Calculated results with some random noise added

zinc-blende SiGe (F-43m), 1NN complex of substitutional As on the Si site with As substituting for Si, an ordered alloy by approximate HSE06 (remark: As_Si–As_Si can rearrange into a lower defect) => binding energy (positive if they attract) (Fermi level at the conduction band's bottom) -0.43 eV